Estimated by a model fitted to DFT

1. Nb3Te (100) (Pm-3n) with a ScGe (010) (Cmcm) overlayer: ML-predicted r²SCAN+rVV10 work of separation per unit area 2.45 J/m^2
2. P42/mnm SnO2(110) on I4/mmm Ba4As2O(110): ML-predicted r²SCAN+rVV10 work of separation per unit area 1.15 J/m^2